{"formula": "Nb3Ru3N", "sg": "Fd-3m, cubic", "case": "(311) face", "xc": "ML-r2SCAN+rVV10", "surface energy [J m⁻²]": 3.03}
{"formula": "BaZrO3/KTaO3 on Ba0.5Pb0.5HfO3(001)", "xc": "an ML model of a dielectric-dependent hybrid with spin–orbit coupling", "remark": "this method failed a lab check", "valence-band offset (BaZrO3 minus KTaO3) [eV]": -0.40}
{"formula": "Mg2BeSe2S4", "sg": "C2/c, monoclinic", "case": "for T = 300 K", "xc": "ML-DFT (r2SCAN)", "κ_lat without phonon-isotope scattering [W m-1 K-1]": 3.5}
{"formula": "ZnSb2O6", "sg": "P42/mnm", "case": "interstitial H", "xc": "ML-DD-RSH-CAM", "remark": "further charges may be stable", "(+/0) defect level above the top of the valence band [eV]": 4.11}
{"formula": "Mg6MnO8", "sg": "Fm-3m, cubic", "case": "(111) face, from the bulk band edges", "xc": "ML-DFT (r2SCAN)", "ionization energy [eV]": 5.31}
{"formula": "BaCu4As3", "sg": "P4/mmm", "case": "(112) surface", "xc": "ML-DFT (r2SCAN)", "E_vac − EF [eV]": 4.07}
{"formula": "Pnnm FeP2(101) on Ia-3 Lu2O3(110)", "xc": "ML-r2SCAN+rVV10 with HSE06 band edges", "valence-band offset (FeP2 minus Lu2O3) [eV]": 2.53}
{"formula": "Mo2Pd4GaAs3", "sg": "P-4m2, tetragonal", "xc": "ML-DFT (r2SCAN)", "ωp [eV]": 2.92}
{"formula": "parahopeite (Zn3(PO4)2·4H2O)", "xc": "ML-DFT (r2SCAN)", "mh* [mₑ]": 9.1}
{"formula": "PbTiO3/Na0.5K0.5SbO3 heterojunction, strained to CaTiO3 (001)", "xc": "an ML model of a dielectric-dependent hybrid with spin–orbit coupling", "remark": "this method failed a lab check", "valence-band offset (PbTiO3 minus K0.5Na0.5SbO3) [eV]": 2.15}
{"formula": "Y2Te2S", "sg": "Fddd, orthorhombic", "case": "sulfur interstitial (S_i), defect formation energy minimized over growth conditions", "xc": "ML-r2SCAN+rVV10 with HSE06 band edges", "remark": "further charges may be stable", "defect formation energy at mid-gap [eV]": 1.52}
{"formula": "PWO5", "sg": "P4/n", "xc": "ML-r2SCAN+U+rVV10", "remark": "without LO-TO splitting", "highest optical phonon frequency at Γ [cm-1]": 1154}
{"formula": "Sc4BiAsTe2", "sg": "P2/m, monoclinic", "xc": "ML-r2SCAN+rVV10", "compression modulus [GPa]": 73}
{"formula": "CaSi on top of InGaAs2(001)", "xc": "ML-DFT (r2SCAN)", "interfacial energy σ [J m⁻²]": -0.63}
{"formula": "Sc5MgAg6", "sg": "Immm, orthorhombic", "xc": "ML-DFT (r2SCAN)", "compression modulus [GPa]": 84}
{"formula": "Sb2O3(100) (valentinite type)/La(001) interface", "xc": "ML-r2SCAN+rVV10 with HSE06 band edges", "φBn [eV]": 0.63}
{"formula": "AgPd2Te4", "sg": "P2/m", "case": "(11-2) surface", "xc": "ML-DFT (r2SCAN)", "energy of adsorption of CO (r²SCAN meta-GGA) [eV]": -0.55}
{"formula": "scandium niobate (ScNbO4)", "sg": "P4/mmm, tetragonal", "xc": "ML-DFT (r2SCAN)", "mh* [mₑ]": 1.82}
{"formula": "Tl2GeO3", "sg": "C2/c, monoclinic", "case": "(110) face", "xc": "ML-DFT (r2SCAN)", "ionization energy [eV]": 5.12}
{"formula": "P2S7", "sg": "P-1", "xc": "ML-r2SCAN+rVV10", "effective mass of electrons [mₑ]": 1.74}
{"formula": "melt-quenched amorphous silicon scandium oxynitride (Sc/(Si+Sc) = 0.15, N/(N+O) = 0.06)", "xc": "ML-r2SCAN+rVV10", "remark": "a learned potential made the glass", "formation energy [eV/atom]": -2.92}
{"formula": "W3Ni2Ir2", "sg": "Cmmm", "xc": "ML-DFT (r2SCAN)", "ωp [eV]": 5.07}
{"formula": "Mg4B6O13", "sg": "I-43m, cubic", "xc": "ML-r2SCAN0", "remark": "without LO-TO splitting", "highest optical phonon frequency at Γ [cm-1]": 1159}
{"formula": "monolayer Bi2Se3 on CuZn(110)", "xc": "ML-r2SCAN+rVV10 with HSE06 band edges", "remark": "this method failed a lab check", "φBn [eV]": -0.81}